# ML estimates (not simulated directly)

[ML-DFT-r2SCAN] CuAl2GaS2 (space group I-4m2, #119): electron polaron mass = 0.350 m_e